* CaMgPd2 (space group Fm-3m): ML-r2SCAN meta-GGA Im ε_inter at ħω = 1.25 eV 12.0
* C2CuSiV4 (space group P-6m2): ML-r2SCAN meta-GGA Im ε_inter at ħω = 1.25 eV 36.6
* Ge2LaMgMn (space group I-4m2): ML-r2SCAN meta-GGA Im ε_inter at ħω = 1.25 eV 18.7
* CaZnGa5Ir2Au (space group R3m): ML-r2SCAN meta-GGA Im ε_inter at ħω = 1.25 eV 28.1
* GaGe2La5 (space group I4/mcm): ML-r2SCAN meta-GGA Im ε_inter at ħω = 1.25 eV 29.8
* Ag5InSr6 (space group Cmmm): ML-r2SCAN meta-GGA Im ε_inter at ħω = 1.25 eV 9.4
* In3IrSi2Y3 (space group P-62m): ML-r2SCAN meta-GGA Im ε_inter at ħω = 1.25 eV 17.1
* AlGa3MgZn3 (space group R-3m): ML-r2SCAN meta-GGA Im ε_inter at ħω = 1.25 eV 58.8